Machine-learning estimates, not calculations

| Compound | Functional | Remark | Result |
|---|---|---|---|
| I4/mmm Ba2SnO4(001) on top of P42/mnm GeO2(100) | surrogate r2SCAN+rVV10 | - | ideal work of separation (W_sep) 0.4 J/m² |
| P63/mmc Zr(0001) on top of F-43m SiC(111)A | surrogate r2SCAN+rVV10 | this method failed a lab check: work of separation | ideal work of separation (W_sep) 5.3 J/m² |
| I41/amd YSi2(001) on top of Fd-3m MgCu2(100) | surrogate r2SCAN+rVV10 | - | ideal work of separation (W_sep) 2.6 J/m² |
| P63/mmc Re(0001) on top of Fm-3m K2Se(111) | surrogate r2SCAN+rVV10 | this method failed a lab check: work of separation | ideal work of separation (W_sep) 0.6 J/m² |
| P-3m1 Ta2C(0001) on top of Cmcm ScGe(010) | surrogate r2SCAN+rVV10 | - | ideal work of separation (W_sep) 3.3 J/m² |
| I4/mmm TaNi2(110) on top of Pm-3m LiTl(110) | surrogate r2SCAN+rVV10 | - | ideal work of separation (W_sep) 2.2 J/m² |
| Im-3m W(110) on top of R-3m Y2C(10-14) | surrogate r2SCAN+rVV10 | - | ideal work of separation (W_sep) 2.9 J/m² |
| P2/c InNbO4(010) on top of P-1 CaGe2O5(010) | surrogate r2SCAN+rVV10 | - | ideal work of separation (W_sep) 1.1 J/m² |
| I4/mmm ZrAl3(001) on P6/mmm SrPd5(0001) | surrogate r2SCAN+rVV10 | - | ideal work of separation (W_sep) 4.9 J/m² |
| Pm-3m SrTl(110) on top of I41md TaP(001) | surrogate r2SCAN+rVV10 | - | ideal work of separation (W_sep) 2.6 J/m² |
| Fd-3m Pd13Te3(100) on Pm-3m YZn(100) | surrogate r2SCAN+rVV10 | - | ideal work of separation (W_sep) 4.2 J/m² |
| TiSi2(010) (C49 type) with a Ti(0001) overlayer | surrogate r2SCAN+rVV10 | this method has passed no lab check, and failed one on pairs that react | separation work 4.7 J/m² |
| P63mc ZnO(11-20) on Cm InGa3N4(010) [wurtzite (11-20)] | surrogate r2SCAN+rVV10 | - | ideal work of separation (W_sep) 3.2 J/m² |
| Fd-3m Co3O4(110) on top of Pnma LaCrO3(001) | surrogate r2SCAN+rVV10 | - | ideal work of separation (W_sep) 2.4 J/m² |
| I4/mcm Pt3Ge(211) on top of P6/mmm VB2(10-11) | surrogate r2SCAN+rVV10 | - | ideal work of separation (W_sep) 3 J/m² |
| Cmcm La3TaO7(100) on top of P4/nmm SmSF(001) | surrogate r2SCAN+rVV10 | - | ideal work of separation (W_sep) 0.7 J/m² |
| Pm-3m BaMoO3(110) on top of R-3m RbErS2(10-14) | surrogate r2SCAN+rVV10 | this method failed a lab check: work of separation | ideal work of separation (W_sep) 0.9 J/m² |
| Si-terminated FeSi-type CoSi(111) with a Sr(111) overlayer | surrogate r2SCAN+rVV10 | this method has passed no lab check, and failed one on pairs that react | separation work 2.5 J/m² |
| P-3m1 Nd2O2Se(01-11) on top of R-3m Sr2NI(10-11) | surrogate r2SCAN+rVV10 | - | ideal work of separation (W_sep) 0.7 J/m² |
| R-3m RbNdO2(10-14) on top of C2/c CaAl4O7(110) | surrogate r2SCAN+rVV10 | - | ideal work of separation (W_sep) 1.7 J/m² |
| P63/mmc Sc2O2S(0001) on top of P-3m1 SnS2(0001) | surrogate r2SCAN+rVV10 | - | ideal work of separation (W_sep) 0.5 J/m² |
| Im-3m Nb(110) on top of I4/mmm K2HgO2(001) | surrogate r2SCAN+rVV10 | this method failed a lab check: work of separation | ideal work of separation (W_sep) 0.5 J/m² |
| P63/mmc Nb4AlC3(0001) on top of C2/c ZnSiO3(100) | surrogate r2SCAN+rVV10 | this method failed a lab check: work of separation | ideal work of separation (W_sep) 2.4 J/m² |
| P-6m2 MoP(10-10) on top of Fm-3m NdTe(100) | surrogate r2SCAN+rVV10 | - | ideal work of separation (W_sep) 1.9 J/m² |
| Fm-3m PbSe(100) on P2/c MgWO4(010) | surrogate r2SCAN+rVV10 | - | ideal work of separation (W_sep) 0.4 J/m² |
| P63/mmc Hf(0001) on I4/mmm In(101) | surrogate r2SCAN+rVV10 | - | ideal work of separation (W_sep) 2.8 J/m² |
| I4/mcm Zr2Ni(101) on P63/mmc Tb(10-11) | surrogate r2SCAN+rVV10 | - | ideal work of separation (W_sep) 2.7 J/m² |
| R-3m CdCl2(0001) on P-421m BaTe3(100) | surrogate r2SCAN+rVV10 | - | ideal work of separation (W_sep) 0.2 J/m² |
| Pm-3m MgAu(110) on top of R-3m SrCN2(01-12) | surrogate r2SCAN+rVV10 | this method failed a lab check: work of separation | ideal work of separation (W_sep) 0.7 J/m² |
| P4/mmm TaRu(101) on Pa-3 PdSb2(110) | surrogate r2SCAN+rVV10 | - | ideal work of separation (W_sep) 2.8 J/m² |
| lithium niobate-type LiTaO3(10−10) with a Ca(001) overlayer | surrogate r2SCAN+rVV10 | this method failed a lab check: a work of adhesion's change between two substrates | separation work 1.4 J/m² |
| R-3c Ga2O3(0001) on top of Fm-3m SrO(100) | surrogate r2SCAN+rVV10 | - | ideal work of separation (W_sep) 1.7 J/m² |